crystal  functional  valence offset (film less substrate) [eV]
orthorhombic CaZrO<sub>3</sub>(001)/monoclinic Lu<sub>2</sub>SiO<sub>5</sub>(10-1) stack  ML-r2SCAN+rVV10 with HSE06 band edges  0.22
monoclinic Lu<sub>2</sub>SiO<sub>5</sub>(10-1)/cubic ZrO<sub>2</sub>(110) stack, coincidence cell 2  ML-r2SCAN+rVV10 with HSE06 band edges  -0.40
α-Ge<sub>3</sub>N<sub>4</sub>(10-10)/tetragonal CdSnP<sub>2</sub>(110) stack  ML-r2SCAN+rVV10 with HSE06 band edges  -1.07
tetragonal Cu<sub>2</sub>ZnSiTe<sub>4</sub>(103)/orthorhombic Sr<sub>3</sub>Sn<sub>2</sub>O<sub>7</sub>(100) stack  ML-r2SCAN+rVV10 with HSE06 band edges  2.37
cubic NaBr(110)/tetragonal AgYTe<sub>2</sub>(001) stack, coincidence cell 2  ML-r2SCAN+rVV10 with HSE06 band edges  -2.90
orthorhombic RbO(011)/cubic MgSe<sub>2</sub>(110) stack  ML-r2SCAN+rVV10 with HSE06 band edges  1.30
tetragonal ZrO<sub>2</sub>(100)/tetragonal BaHI(001) stack, coincidence cell 2  ML-r2SCAN+rVV10 with HSE06 band edges  -0.89
cubic ScN(100)/tetragonal CuInSe<sub>2</sub>(110) stack  ML-r2SCAN+rVV10 with HSE06 band edges  -0.06
cubic BP(110)/cubic InAs(111)A stack  ML-r2SCAN+rVV10 with HSE06 band edges  -0.34
orthorhombic BaSiN<sub>2</sub>(010)/tetragonal CuInS<sub>2</sub>(110) stack  ML-r2SCAN+rVV10 with HSE06 band edges  0.58
tetragonal BaSrTi<sub>2</sub>O<sub>6</sub>(100) [perovskite (110)]/cubic ZrOS(110) stack  ML-r2SCAN+rVV10 with HSE06 band edges  -1.69
trigonal La<sub>2</sub>O<sub>3</sub>(0001)/δ-ZnCl<sub>2</sub>(110) stack  ML-r2SCAN+rVV10 with HSE06 band edges  1.23
tetragonal ZrO<sub>2</sub>(001)/tetragonal SnO<sub>2</sub>(110) stack  ML-r2SCAN+rVV10 with HSE06 band edges  -0.28
I-42d CuAlTe2(110) on R-3m Ba3Nb2O8(01-12)  ML-r2SCAN+rVV10 with HSE06 band edges  3.44
antifluorite Na<sub>2</sub>Te(111)/cubic CeO<sub>2</sub>(111) stack  ML-r2SCAN+rVV10 with HSE06 band edges  2.10
cubic KMgF<sub>3</sub>(110)/cubic CdTe(110) stack  ML-r2SCAN+rVV10 with HSE06 band edges  -5.27
tetragonal Ga<sub>2</sub>AsP(100) [zincblende (110)]/rhombohedral Ga<sub>2</sub>O<sub>3</sub>(01-12) stack  ML-r2SCAN+rVV10 with HSE06 band edges  3.30
tetragonal LaOF(100)/SiC(100) (F-43m) stack, coincidence cell 2  ML-r2SCAN+rVV10 with HSE06 band edges  -2.34
monoclinic MgV<sub>2</sub>O<sub>6</sub>(001)/monoclinic ZnV<sub>2</sub>O<sub>6</sub>(10-1) stack  ML-r2SCAN+rVV10 with HSE06 band edges  -0.03
orthorhombic SrZrO<sub>3</sub>(010)/ferroelectric orthorhombic ZrO<sub>2</sub>(110) stack, coincidence cell 3  ML-r2SCAN+rVV10 with HSE06 band edges  0.14
R-3m Ba2NF(10-14) on P42/nmc Zn3P2(100), fit 2  ML-r2SCAN+rVV10 with HSE06 band edges  -0.72
R3c BaB2O4(11-20) on R-3m Sr3P2O8(0001)  ML-r2SCAN+rVV10 with HSE06 band edges  -0.29
Pnma SrZnO2(100) on P42/nmc HfO2(001)  ML-r2SCAN+rVV10 with HSE06 band edges  2.12
P21/m TiS3(001) on P63/mmc BN(0001)  ML-r2SCAN+rVV10 with HSE06 band edges  0.77
Ama2 Sr2GeSe4(010) on P63mc GaN(10-10)  ML-r2SCAN+rVV10 with HSE06 band edges  0.38
tetragonal AlInAs<sub>2</sub>(100) [zincblende (110)]/cubic KMnF<sub>3</sub>(111) stack, coincidence cell 2  ML-r2SCAN+rVV10 with HSE06 band edges  1.89
hexagonal CdSe(11-20)/trigonal Ge<sub>2</sub>Sb<sub>2</sub>Te<sub>5</sub>(0001) stack  ML-r2SCAN+rVV10 with HSE06 band edges  -1.09
tetragonal SnO(001)/tetragonal ZnF<sub>2</sub>(110) stack  ML-r2SCAN+rVV10 with HSE06 band edges  5.03
tetragonal ZrO<sub>2</sub>(001)/hexagonal WSe<sub>2</sub>(0001) stack  ML-r2SCAN+rVV10 with HSE06 band edges  -3.68
cubic ZrO<sub>2</sub>(110)/cubic ZnAl<sub>2</sub>O<sub>4</sub>(100) stack  ML-r2SCAN+rVV10 with HSE06 band edges  0.55
hexagonal InGaO<sub>3</sub>(0001)/monoclinic BiVO<sub>4</sub>(010) stack  ML-r2SCAN+rVV10 with HSE06 band edges  -0.68
trirutile MgSb<sub>2</sub>O<sub>6</sub>(101)/hexagonal ZnO(10-10) stack  ML-r2SCAN+rVV10 with HSE06 band edges  -1.05